{"formula": "glassy (Ga2O3)0.395(PbO)0.45(Lu2O3)0.155", "xc": "ML-r2SCAN with HSE06's shift", "remark": "a learned potential made the glass; this method failed a lab check", "estimated Tauc bandgap Eg [eV]": 3.3}
{"formula": "I-doped Cu at 500 K", "xc": "ML-r²SCAN", "ΔG_seg at grain boundaries [eV]": -1.3}
{"formula": "BeCdSe2", "sg": "I-42d", "case": "N replacing Se (N_Se)", "xc": "an ML model of the study of a defect (r2SCAN, against HSE06's band edges, with one trapped carrier's self-interaction removed)", "remark": "further charges may be stable", "defect formation energy for a midgap Fermi level, minimized over the allowed atomic chemical potentials [eV]": 2.2}
{"formula": "(510) As2Ba5In8Sb14 surface", "sg": "C2/m", "xc": "an ML model of the study of adsorption in HSE06 (starting from r2SCAN's structures)", "HSE06 ΔE_ads(O) [eV]": 0.2}
{"formula": "amorphous Mg62In38 oxide", "xc": "ML-r²SCAN", "remark": "a learned potential made the glass", "total dielectric constant (electronic + ionic)": 13}
{"formula": "amorphous ZrO2 with a largely disordered SrZr metal gate, with 2 interfacial O atoms per nm²", "xc": "ML-r²SCAN", "remark": "a learned potential made the glass", "W_sep (unrelaxed) [J/m^2]": 4.0}
{"formula": "bcc tantalum", "case": "single chromium impurity atom", "xc": "ML-r²SCAN", "solution energy relative to the elemental solute [eV]": 0.5}
{"formula": "Tl-doped Pt at 600 K", "xc": "ML-r²SCAN", "ΔG_seg at grain boundaries [eV]": -0.4}